Predictions of a model fitted to DFT for possibly hypothetical materials (not simulated directly):

According to ML-RPBE, the (10-12) surface of Lu2Co3Si in P63/mmc has a RPBE adsorption energy of Cl of -2.39 eV.
According to ML-r2SCAN, the (10-11) surface of Mn2Co4InB in R-3m has a specific surface energy of 1.97 J m⁻².
According to ML-r2SCAN+rVV10, the As–Sb antisite pair in ordered GaSb0.25As0.75 in P-43m (charge: 0) has a close anti-site pair energy of -0.22 eV.
According to ML-HSE06 with spin-orbit coupling, strontium copper indium phosphide (SrCuInP2) in C2/m has a predicted bandgap energy of 0.76 eV.
At the ML-r2SCAN+rVV10 with HSE06 band edges level, a bismuth antisite on the selenium site (BiSe) in yttrium bismuth selenide (YBiSe3) in P2_1/m (remark: further charges may be stable) shows a (0/-1) defect level above the top of the valence band of 0.70 eV.
According to ML-r2SCAN+rVV10, Ag5 Br2 P1 S4 (120) in Amm2 has a specific surface energy of 0.33 J m⁻².
At the ML-r2SCAN+rVV10 level, Ge1 O1 Rb2 S2 in C2/m shows an electron effective mass m* of 0.42 mₑ.
At the ML-r2SCAN level, La2Th3In6O16 in Pc shows a static dielectric constant of 26.8.
According to ML-r2SCAN with HSE06 band edges, F on O's site in Bi2(SeO3)3 in P21/c (remark: further charges may be stable) has a (+1/0) defect level above the top of the valence band of 2.46 eV.
According to ML-r2SCAN, yttrium nickel iridium silicide (Y2Ni3IrSi4) in P-4m2 has a predicted bandgap energy of 0.00 eV.
At the ML-r2SCAN level, the In–Te antisite pair in In2 Te1 in Imma (charge: 0) shows a close anti-site pair energy of 0.93 eV.
At the ML-r2SCAN level, the largely disordered IrLu–a-Al2O3 interface, with 7 O/nm² at the interface (remark: a learned potential made the glass) shows an unrelaxed work of adhesion of 3.63 J m⁻².
According to ML-r2SCAN with HSE06 band edges, WB on ZnO(000-1) (remark: this method failed a lab check) has a Schottky barrier to the conduction band of -0.19 eV.
At the ML-r2SCAN level, thallium uranium oxide (TlUO3) in Cmce shows a modulus of rigidity (G) of 35.0 GPa.
At the ML-r2SCAN with HSE06 band edges level, the H-terminated diamond(001)/CuS2 interface (remark: this method failed a lab check) shows a Schottky barrier to the conduction band of 4.91 eV.
At the ML-r2SCAN level, the (0001) facet of magnesium palladium bromide (MgPdBr6) in P-31c shows a VBM depth below vacuum of 7.42 eV.
According to ML-r2SCAN+rVV10, amorphous Ag-Sb-Nb alloy (30 at.% Sb and 24 at.% Nb, balance Ag) (remark: a learned potential made the glass) has a formation energy relative to the pure elements of 0.16 eV atom⁻¹.
At the ML-HSE06 level, a nickel antisite on the tantalum site (NiTa) in tantalum nickel selenide (Ta2Ni3Se8) in Fmmm (remark: further charges may be stable) shows a (0/-1) defect level above the top of the valence band of 0.62 eV.
According to ML-r2SCAN, strontium nitride iodide (Sr2NI) in P6_3/mmc has an ion-clamped dielectric constant of 5.00.
According to ML-r2SCAN, barium copper molybdenum oxide (Ba2CuMoO6) in P-1 (remark: without LO-TO splitting) has a maximum zone-center phonon frequency (no LO-TO splitting) of 799 cm⁻¹.
At the ML-r2SCAN+rVV10 level, a-SiZrCaON (23.8 at.% Si, 8.5 at.% Zr, 8.1 at.% Ca, 33.4 at.% O and 26.2 at.% N) (remark: a learned potential made the glass) shows a density (d) of 3.44 g cm⁻³.
At the ML-r2SCAN with HSE06 band edges level, WGe2 on BP(001) (remark: this method failed a lab check) shows a Schottky barrier to the conduction band of 1.14 eV.
At the ML-r2SCAN level, Al1 Be1 N5 Si2 Zn1 (001) in P1 (from the bulk band edges) shows a VBM depth below vacuum of 6.39 eV.
At the ML-r2SCAN+rVV10 with HSE06 band edges level, ML HfSe2/PtTe (remark: this method failed a lab check) shows a Schottky barrier to the conduction band of 0.26 eV.